Machine-learning estimates, not calculations

Formula; Method; Remark; Result
Si-terminated V3Si(111) (A15 structure)–Ti(0001) interface; ML-predicted r2SCAN+rVV10; this method has passed no lab check, and failed one on pairs that react; ideal work of separation (W_sep) 4.35 J/m2
Pm-3m HoMg(100) on Pm-3m SrTiO3(100); ML-predicted r2SCAN+rVV10; this method failed a lab check: work of separation; separation work 3.62 J/m2
OsO2(101) (rutile structure)–CuAu(101) interface; ML-predicted r2SCAN+rVV10; this method has passed no lab check, and failed one on pairs that react; ideal work of separation (W_sep) 1.62 J/m2
trigonal Ag2F(10-10) covered by orthorhombic Cu2SnTe3(010); ML-predicted r2SCAN+rVV10; -; separation work 0.72 J/m2
R-3c LaCuO3(11-20) on F-43m GaSb(110); ML-predicted r2SCAN+rVV10; this method failed a lab check: work of separation; separation work 1.58 J/m2
Ca-terminated CaSnO3(010) (orthorhombic perovskite structure)–Zr(0001) interface; ML-predicted r2SCAN+rVV10; this method failed a lab check: a work of adhesion's change between two substrates; ideal work of separation (W_sep) 1.99 J/m2
Fm-3m Ir(110) on P6/mmm HfB2(0001); ML-predicted r2SCAN+rVV10; -; separation work 6.83 J/m2
cubic FeRh(100) covered by tetragonal TaTe4(100); ML-predicted r2SCAN+rVV10; -; separation work 2.11 J/m2
tetragonal MoO2(001) covered by antifluorite Ir2P(111); ML-predicted r2SCAN+rVV10; -; separation work 2.02 J/m2
cubic ScPtSb(100) covered by cubic NbRuSb(100); ML-predicted r2SCAN+rVV10; -; separation work 3.67 J/m2
trigonal SrZn2P2(0001) covered by rhombohedral Bi4Se3(0001); ML-predicted r2SCAN+rVV10; this method failed a lab check: work of separation; separation work 0.58 J/m2
rhombohedral MgTiO3(01-12) covered by tetragonal HfO2(100); ML-predicted r2SCAN+rVV10; -; separation work 2.27 J/m2
hexagonal WC(10-10) covered by cubic YSb(100); ML-predicted r2SCAN+rVV10; -; separation work 1.63 J/m2
P4/mbm V3B2(201) on I41/amd ThCl4(101); ML-predicted r2SCAN+rVV10; this method failed a lab check: work of separation; separation work 1.18 J/m2
Pm-3m MgPd(110) on P6/mmm TaB2(10-11); ML-predicted r2SCAN+rVV10; -; separation work 2.61 J/m2
Fd-3m LaRu2(111) on Pm-3m TbMg(111); ML-predicted r2SCAN+rVV10; -; separation work 2.97 J/m2
Cmcm Hf3AlN(010) on F-43m BeTe(110); ML-predicted r2SCAN+rVV10; this method failed a lab check: work of separation; separation work 2.01 J/m2
cubic Cs2TeCl6(111) covered by cubic C(110); ML-predicted r2SCAN+rVV10; -; separation work 0.26 J/m2
rhombohedral TlErS2(0001) covered by ε-GaSe(0001); ML-predicted r2SCAN+rVV10; -; separation work 0.18 J/m2
cubic AlP(111)A covered by cubic GaAs(111)A; ML-predicted r2SCAN+rVV10; -; separation work 1.69 J/m2
CrB-type NiB(110) covered by hexagonal Sc5Ge3(10-11); ML-predicted r2SCAN+rVV10; -; separation work 3.53 J/m2
cubic C(100) covered by cubic TiIr3(100); ML-predicted r2SCAN+rVV10; this method failed a lab check: work of separation; separation work 6.08 J/m2
L12 CuAu3(110) covered by hexagonal Ta2AlC(0001); ML-predicted r2SCAN+rVV10; -; separation work 4.07 J/m2
P-3m1 Ge2As2Te5(0001) on Fm-3m Rb2PtCl6(111); ML-predicted r2SCAN+rVV10; -; separation work 0.29 J/m2